Neural-network predictions (not first-principles results)

ordered Hf₀.₇₅Ti₀.₂₅O₂ (P1̄), O self-interstitial (Oᵢ) by ML-DFT-HSE06 (remark: further charges may be stable) -> (0/+) CTL above the VBM 1.1 eV
Cs2NaAs3O9 (R3) by ML-DFT-r2SCAN -> optical dielectric constant calculated with r2SCAN 2.5